Machine-learning estimates, not calculations

Crystal & Method & Remark & Work of separation [J/m2] \\
\hline
P6$_3$/mmc Nb$_2$AlC(0001) deposited on P6$_3$/mmc Pt$_2$Si$_3$(0001) & ML-r²SCAN+rVV10 & - & 4.4 \\
Pnnm NiSb2(010) on Pmmn TaNi3(010) & ML-r²SCAN+rVV10 & - & 2.9 \\
Cmmm Ta5B6(010) on P63/m Nb3S4(10-10) & ML-r²SCAN+rVV10 & - & 2.59 \\
I4/mcm Hf$_2$Si(001) deposited on P$\bar{3}$m1 SnSe$_2$(0001) & ML-r²SCAN+rVV10 & this method failed a lab check: work of separation & 3.81 \\
Pb(111) coating on Mo$_2$N(100) & ML-r²SCAN+rVV10 & this method has passed no lab check, and failed one on pairs that react & 1.73 \\
I4/mcm Mo2B(211) on P63/mmc Os(0001) & ML-r²SCAN+rVV10 & - & 5.68 \\
I4/mcm KN$_3$(001) deposited on Pnnm RuP$_2$(101) & ML-r²SCAN+rVV10 & - & 0.87 \\
P4/nmm SrHCl(001) deposited on P$\bar{1}$ Nb$_2$Se$_9$(001) & ML-r²SCAN+rVV10 & - & 0.27 \\
Pm$\bar{3}$m ScAl$_3$(100) deposited on Cmcm LaRh(010) & ML-r²SCAN+rVV10 & - & 3 \\
P$\bar{3}$m1 TiSe$_2$(0001) deposited on P6$_3$/mmc Ti$_2$AlN(0001) & ML-r²SCAN+rVV10 & - & 2.73 \\
P2$_1$ HfZrO$_4$(10$\bar{2}$) [ferroelectric hafnia (210)] deposited on R$\bar{3}$c Fe$_2$O$_3$(01$\bar{1}$2) & ML-r²SCAN+rVV10 & - & 1.85 \\
Pnma IrSi(101) deposited on Pnma BaCO$_3$(001) & ML-r²SCAN+rVV10 & this method failed a lab check: work of separation & 0.55 \\
P$\bar{3}$m1 CaMg$_2$As$_2$(10$\bar{1}$1) deposited on R$\bar{3}$m KHoS$_2$(10$\bar{1}$4) & ML-r²SCAN+rVV10 & - & 0.77 \\
Im$\bar{3}$m Cs(111) deposited on P$\bar{3}$1c Ti$_6$O(0001) & ML-r²SCAN+rVV10 & - & 0.85 \\
Im$\bar{3}$m W(110) deposited on Fm$\bar{3}$m Co$_2$FeAl(100) & ML-r²SCAN+rVV10 & - & 5.16 \\
Fm$\bar{3}$m La(110) deposited on I4/mmm Sr$_4$P$_2$O(001) & ML-r²SCAN+rVV10 & this method failed a lab check: work of separation & 1.12 \\
P6/mmm NbAu$_2$(10$\bar{1}$0) deposited on I$\bar{4}$2m Cu$_2$CdGeTe$_4$(110) & ML-r²SCAN+rVV10 & this method failed a lab check: work of separation & 2.62 \\
I4/mmm TaNi$_2$(110) deposited on P6$_3$/mmc Mg(0001) & ML-r²SCAN+rVV10 & - & 2.7 \\
Pm$\bar{3}$m YPd$_3$(111) deposited on Pm$\bar{3}$m Ti$_3$AlN(111) & ML-r²SCAN+rVV10 & - & 3.8 \\
P4/mbm Mo$_3$B$_2$(100) deposited on Pm$\bar{3}$m CsPbF$_3$(110) & ML-r²SCAN+rVV10 & this method failed a lab check: work of separation & 1.18 \\
I$\bar{4}$2m Cu$_2$CdSnTe$_4$(101) deposited on Cmcm CaSO$_4$(100) & ML-r²SCAN+rVV10 & - & 0.22 \\
Fm-3m Ag(111) on Pm-3m TiRu(111) & ML-r²SCAN+rVV10 & - & 2.81 \\
R32 Ni$_3$Se$_2$(01$\bar{1}$2) deposited on Cmcm NiB(010) & ML-r²SCAN+rVV10 & - & 1.1 \\
Fd$\bar{3}$m ZnAl$_2$S$_4$(111) deposited on Fm$\bar{3}$m PbS(111) & ML-r²SCAN+rVV10 & - & 0.88 \\